A fitted model's guesses for possibly hypothetical materials

## Si0.5625Ge0.40625Sn0.03125/Ge interface, (110) orientation, at the in-plane lattice constant of Si
ML-HSE06 + SOC results
remark: this method failed a lab check
valence band offset (first layer relative to the second layer): -0.53 eV

## In0.1875Ga0.8125As0.0625Sb0.9375/In0.125Al0.875As0.5Sb0.5 interface, (001) orientation, at the in-plane lattice constant of Al0.8125Ga0.1875Sb
ML-HSE06 + SOC results
remark: this method failed a lab check
valence band offset (first layer relative to the second layer): 0.53 eV

## InxAl1−xAs (x = 0.4375)/InP interface, (001) orientation, at the in-plane lattice constant of GaAs
ML-HSE06 + SOC results
remark: this method failed a lab check
valence band offset (first layer relative to the second layer): 0.15 eV

## Al0.1875Ga0.8125As0.4375P0.5625/Al0.625Ga0.375As on GaAs(110)
ML-HSE06 + SOC results
remark: this method failed a lab check
valence band offset (first layer relative to the second layer): 0.07 eV

## InxGa1−xAs (x = 0.4375)/Al0.1875Ga0.8125As0.625P0.375 interface, (001) orientation, at the in-plane lattice constant of InP
ML-HSE06 + SOC results
remark: this method failed a lab check
valence band offset (first layer relative to the second layer): 0.01 eV

## GaAs1−xSbx (x = 0.375)/GaAs1−xSbx (x = 0.1875) interface, (110) orientation, at the in-plane lattice constant of InP
ML-HSE06 + SOC results
remark: this method failed a lab check
valence band offset (first layer relative to the second layer): 0.09 eV

## InxGa1−xAs (x = 0.125)/Si interface, (001) orientation, at the in-plane lattice constant of GaAs
ML-HSE06 + SOC results
remark: this method failed a lab check
valence band offset (first layer relative to the second layer): 0.16 eV

## In0.125Al0.3125Ga0.5625As/Al0.875Ga0.125As0.8125Sb0.1875 interface, (001) orientation, at the in-plane lattice constant of GaAs
ML-HSE06 + SOC results
remark: this method failed a lab check
valence band offset (first layer relative to the second layer): 0.01 eV

## In0.75Al0.1875Ga0.0625As/InAs1−xPx (x = 0.5625) interface, (001) orientation, at the in-plane lattice constant of InP
ML-HSE06 + SOC results
remark: this method failed a lab check
valence band offset (first layer relative to the second layer): 0.14 eV

## CdSe1−xTex (x = 0.0625)/AlAs interface, (001) orientation, at the in-plane lattice constant of Zn0.5Cd0.5Te
ML-HSE06 + SOC results
remark: this method failed a lab check
valence band offset (first layer relative to the second layer): -0.59 eV

## Al0.5Ga0.5Sb/In0.4375Al0.5625As0.5Sb0.5 on InP(001)
ML-HSE06 + SOC results
remark: this method failed a lab check
valence band offset (first layer relative to the second layer): 0.39 eV

## In0.625Ga0.375As0.75Sb0.25/GaAs1−xSbx (x = 0.6875) interface, (001) orientation, at the in-plane lattice constant of InAs
ML-HSE06 + SOC results
remark: this method failed a lab check
valence band offset (first layer relative to the second layer): -0.26 eV

## InSb/MgSe1−xTex (x = 0.9375) interface, (001) orientation, at the in-plane lattice constant of In0.5Al0.5Sb
ML-HSE06 + SOC results
remark: this method failed a lab check
valence band offset (first layer relative to the second layer): 1.60 eV

## GaAs/ZnTe on Ge(110)
ML-HSE06 + SOC results
remark: this method failed a lab check
valence band offset (first layer relative to the second layer): -0.34 eV

## GaP/AlxGa1−xAs (x = 0.5) interface, (001) orientation, at the in-plane lattice constant of GaAs
ML-HSE06 + SOC results
remark: this method failed a lab check
valence band offset (first layer relative to the second layer): 0.01 eV

## In0.5625Al0.1875Ga0.25As/InxGa1−xAs (x = 0.3125) interface, (001) orientation, at the in-plane lattice constant of InP
ML-HSE06 + SOC results
remark: this method failed a lab check
valence band offset (first layer relative to the second layer): -0.17 eV

## In0.125Ga0.875As0.8125P0.1875/AlxGa1−xAs (x = 0.4375) interface, (001) orientation, at the in-plane lattice constant of GaAs
ML-HSE06 + SOC results
remark: this method failed a lab check
valence band offset (first layer relative to the second layer): 0.21 eV

## InxGa1−xAs (x = 0.9375)/Hg0.1875Cd0.8125S0.8125Te0.1875 interface, (001) orientation, at the in-plane lattice constant of GaSb
ML-HSE06 + SOC results
remark: this method failed a lab check
valence band offset (first layer relative to the second layer): 0.62 eV

## InP/AlP1−xSbx (x = 0.875) interface, (001) orientation, at the in-plane lattice constant of InP
ML-HSE06 + SOC results
remark: this method failed a lab check
valence band offset (first layer relative to the second layer): -0.79 eV

## AlxGa1−xAs (x = 0.6875)/In0.375Ga0.625As0.125Sb0.875 interface, (001) orientation, at the in-plane lattice constant of AlP0.0625Sb0.9375
ML-HSE06 + SOC results
remark: this method failed a lab check
valence band offset (first layer relative to the second layer): -0.67 eV

## Hg0.4375Mg0.5625S0.4375Te0.5625/In0.125Al0.375Ga0.5Sb on In0.5625Ga0.4375As(001)
ML-HSE06 + SOC results
remark: this method failed a lab check
valence band offset (first layer relative to the second layer): -1.07 eV

## InxGa1−xAs (x = 0.75)/In0.375Al0.5625Ga0.0625As interface, (110) orientation, at the in-plane lattice constant of Hg0.1875Zn0.8125S
ML-HSE06 + SOC results
remark: this method failed a lab check
valence band offset (first layer relative to the second layer): 0.43 eV

## AlxGa1−xP (x = 0.625)/InxAl1−xAs (x = 0.0625) interface, (001) orientation, at the in-plane lattice constant of In0.215Ga0.785As
ML-HSE06 + SOC results
remark: this method failed a lab check
valence band offset (first layer relative to the second layer): -0.06 eV

## InAs/In0.5625Al0.3125Ga0.125P interface, (110) orientation, at the in-plane lattice constant of InP
ML-HSE06 + SOC results
remark: this method failed a lab check
valence band offset (first layer relative to the second layer): 0.66 eV

## AlAs1−xSbx (x = 0.5)/In0.4375Al0.125Ga0.4375As interface, (001) orientation, at the in-plane lattice constant of InP
ML-HSE06 + SOC results
remark: this method failed a lab check
valence band offset (first layer relative to the second layer): 0.01 eV

## Ge1−xSnx (x = 0.09375)/Al0.125Ga0.875As0.9375P0.0625 interface, (001) orientation, at the in-plane lattice constant of AlSb
ML-HSE06 + SOC results
remark: this method failed a lab check
valence band offset (first layer relative to the second layer): 0.48 eV

## ZnxCd1−xS (x = 0.1875)/Al0.375Ga0.625As0.625P0.375 interface, (001) orientation, at the in-plane lattice constant of In0.1875Al0.8125As
ML-HSE06 + SOC results
remark: this method failed a lab check
valence band offset (first layer relative to the second layer): -1.24 eV

## InP/AlAs interface, (001) orientation, at the in-plane lattice constant of InP
ML-HSE06 + SOC results
remark: this method failed a lab check
valence band offset (first layer relative to the second layer): -0.07 eV

## In0.75Ga0.25As0.875P0.125/In0.6875Ga0.3125As0.5Sb0.5 on In0.625Al0.375As(001)
ML-HSE06 + SOC results
remark: this method failed a lab check
valence band offset (first layer relative to the second layer): -0.60 eV

## GaAs1−xSbx (x = 0.375)/InxAl1−xAs (x = 0.25) interface, (001) orientation, at the in-plane lattice constant of InP
ML-HSE06 + SOC results
remark: this method failed a lab check
valence band offset (first layer relative to the second layer): 0.70 eV

## InxAl1−xP (x = 0.5625)/InxGa1−xP (x = 0.6875) interface, (110) orientation, at the in-plane lattice constant of MgS0.6875Se0.3125
ML-HSE06 + SOC results
remark: this method failed a lab check
valence band offset (first layer relative to the second layer): -0.25 eV

## InxGa1−xAs (x = 0.0625)/GaAs0.125P0.625Sb0.25 interface, (001) orientation, at the in-plane lattice constant of InP
ML-HSE06 + SOC results
remark: this method failed a lab check
valence band offset (first layer relative to the second layer): -0.08 eV